Predictions of a model fitted to DFT (not calculations)

monoclinic La3Pt3In8 (space group C2/m, #12) / ML-DFT-r2SCAN / plasma frequency 2.86 eV
monolayer ZrSe2 on Ir(100) / ML-r2SCAN+rVV10 / unrelaxed work of separation 1.80 J/m²
monoclinic La3Gd3Y2O12 (space group P21/m, #11) / ML-DFT-HSE06 / estimated band gap 5.15 eV
non-crystalline (Ta2O5)0.504(SrO)0.286(HfO2)0.211 / ML-r2SCAN+rVV10 (remark: a learned potential made the glass) / formation energy -3.22 eV/atom
rhombohedral Al3RhO6 (space group R3, #146) / ML-r2SCAN and r2SCAN+rVV10 / electronic permittivity 4.29
SnSe monolayer on an As(01-12) electrode / ML-r2SCAN+rVV10 / unrelaxed work of separation 0.44 J/m²
BiSn4Te5 (space group I4/m) / ML-DFT-r2SCAN / estimated band gap 0.00 eV
β-Al0.25In0.25Ga1.5O3/β-AlxIn1−xGaO3 (x = 0.5) interface, strained to β-AlIn0.25Ga0.75O3 (−201) / an ML model of a dielectric-dependent hybrid with spin–orbit coupling (remark: this method failed a lab check) / hole barrier from the first layer into the second -0.30 eV
LiInBr4 (space group Pbcn) / ML-r2SCAN+rVV10 / estimated band gap 2.98 eV
cubic Ge(111) covered by cubic Nb3Sn(110), lattice match 2 / ML-r2SCAN+rVV10 (remark: this method failed a lab check) / work of separation 3.75 J/m²
tetragonal MnSn4Se5 (space group I4, #79) / ML-r2SCAN+rVV10 (remark: without LO-TO splitting) / top optical phonon 159 cm-1
amorphous La1O0.91N0.39 on monolayer WSe2 / ML-r2SCAN with hybrid band edges (remark: a learned potential made the glass; this method failed a lab check) / electron barrier 1.91 eV